# Predictions of a model fitted to DFT for materials that may not exist (not calculations)

Crystal  Symmetry  Theory  Remark  ω_max(Γ) [cm⁻¹]
CaCN2  Pnnm  ML-r2SCAN+rVV10  without LO-TO splitting  2111
In₂PbI₆O₁₉  P6₃, no. 173  ML-r2SCAN  without LO-TO splitting  824
Gd(SO4)F  P21/c  ML-r2SCAN  without LO-TO splitting  1244
Sc₂Si₂O₇  P2₁/c, no. 14  ML-r2SCAN  without LO-TO splitting  1146
ZnHfNb₂O₈  P4̄2₁m, no. 113  ML-HSE06  without LO-TO splitting  865
Tl₅AuO₂I₂  Pbam, no. 55  ML-r2SCAN+rVV10  without LO-TO splitting  475
La₂GaTaO₇  C2/c, no. 15  ML-r2SCAN  without LO-TO splitting  830
Ta₉S₈  P1, no. 1  ML-r2SCAN+U  without LO-TO splitting  409
Gd3Be2P7O24  R-3m  ML-r2SCAN  without LO-TO splitting  1302
BeAl2SiP4  I-42m  ML-r2SCAN  without LO-TO splitting  553
Mn₃Ga₄Mo₅O₂₄  I4̄, no. 82  ML-r2SCAN  without LO-TO splitting  955
La₄Ti₃O₁₂  R3̄, no. 148  ML-HSE06  without LO-TO splitting  777
Fe₁₃Bi₂O₂₁  Pna2₁, no. 33  ML-r2SCAN+U  without LO-TO splitting  716
Ba₃ScV₃O₁₂  Ibca, no. 73  ML-PBE0  without LO-TO splitting  949
CsLiRe₂O₈  P1, no. 1  ML-r2SCAN  without LO-TO splitting  1019
IrInH₆  C2, no. 5  ML-r2SCAN  without LO-TO splitting  2489
Ca₆Sb₂Te₃  C2/m, no. 12  ML-r2SCAN+rVV10  without LO-TO splitting  223
CdInP₂  P4̄m2, no. 115  ML-r2SCAN  without LO-TO splitting  330
Sr₃ScGaO₆  R3̄c, no. 167  ML-r2SCAN+U  without LO-TO splitting  622
V₂B₃  Cmcm, no. 63  ML-r2SCAN  without LO-TO splitting  919
Pb3P4O13  P-1  ML-r2SCAN  without LO-TO splitting  1204
Ca₄Ge₃TeSe₂S₁₃  P2₁/c, no. 14  ML-r2SCAN+rVV10  without LO-TO splitting  429
K2CrNb6Cl18  R-3  ML-r2SCAN+U  without LO-TO splitting  372
ZrPd₃O₈  Pc, no. 7  ML-HSE06  without LO-TO splitting  743
Sc₇B₁₀S₂  P3₁12, no. 151  ML-r2SCAN  without LO-TO splitting  825
Cu2V2O7  C2/c  ML-r2SCAN+U  without LO-TO splitting  978
Pr₃NS₃  Pnma, no. 62  ML-r2SCAN  without LO-TO splitting  547
KCaGeCl5  C2/c  ML-r2SCAN+rVV10  without LO-TO splitting  291
Ca2NF  I41/amd  ML-r2SCAN  without LO-TO splitting  443
BeTl2Ga18Ag14O36  Pc  ML-r2SCAN  without LO-TO splitting  775
Cs₂CaSnI₆  P2₁/c, no. 14  ML-r2SCAN+rVV10  without LO-TO splitting  171
Ag2Cd2Cr3O12  P1  ML-HSE06  without LO-TO splitting  979